Estimated by a model fitted to DFT

According to estimated r²SCAN+rVV10, Al3Sc(111) on C(0001) (graphite structure) (remark: this method failed its lab check) has a work of interfacial separation per unit area of 0.29 J m-2.
According to estimated r²SCAN+rVV10, Ti5Al2C3(0001) (R-3m) on TlSbTe2(0001) (R-3m) (remark: this method failed a lab check: work of separation) has an interface separation energy of 2.36 J m-2.